Estimates, from a fitted model

# ML-estimated energy gap [eV]; ML-estimated Young's modulus E [GPa]; ML-estimated volume per atom [Å³]
Lu0.9985Ce0.0015GaO3 | 4.61 220 11.96
Sc24BO39 | 6.01 220 11.79
Rb2InAgBr6 | 2.41 25 32.9
Cs0.34Rb0.66InS2 | 3.25 31 30.5
Zn0.03Cd0.97Ag2O4 | 1.55 110 12.49
HLiSe (#40) | 3.93 21 17.99
CaAgP$_3$O$_9$ | 5.22 76 13.22
Al$_{0.55}$In$_{0.45}$N | 3.04 230 12.39
Ca$_4$CeB$_3$O$_{10}$ (#8) | 4.44 120 12.61
R-3m BiGdTeS2 | 0.63 58 27.5
Rb$_3$Fe$_4$SCl$_{13}$ | 2.34 23 26.2
Nd$_{0.4}$Sc$_{0.6}$CrO$_3$ | 2.88 260 10.71
Cu$_{0.78}$In$_{0.06}$Rh$_{0.94}$Se$_2$ | 0.52 72 18.69
TiInF$_7$ | 5.16 69 13.88
Zr2N2O | 2.89 260 12.31
InAg$_{1.65}$Li$_{0.1}$Sb$_{5.75}$Se$_{11}$ | 0.94 37 26.3
Fm-3m TiRu2Sn | 0.12 300 15.10
Bi$_3$Se$_{1.2}$S$_{0.8}$NO$_{11}$ | 3.61 52 14.59
Sb$_2$Se$_{2.9}$S$_{0.1}$ (#62) | 1.15 35 27.0
Zn0.03Ga0.99P0.97S0.01 | 2.28 130 20.3
Ba$_{0.98}$Sn$_{0.02}$In$_2$Se$_4$ | 2.54 41 30.8
BaNiSeF | 1.38 73 19.82
Ce$_{0.6}$ScPr$_{0.4}$O$_3$ | 3.18 210 13.16
Sr$_2$MgSe$_3$ | 3.53 72 27.2